Estimates, from a fitted model

# ML-estimated longitudinal sound velocity [km/s]; ML-estimated thermal conductivity [W/(m K)]
Ba2SnSb4S10: 3.31 0.65
I$\bar{4}$3d Pt$_{3.2}$Lu$_{0.8}$Bi$_{3}$: 3.16 8.0
P$_{14}$Rh$_{3}$: 7.5 15.4
Ca$_{3}$Al$_{3}$P$_{5}$: 6.8 4.07
SrZn(CO3)2: 5.9 2.28